Predictions of a model fitted to DFT (not calculations).

Q: What does ML-r2SCAN give for AgTaN2 [No. 166]?
A: The total infrared intensity is 9067 km/mol.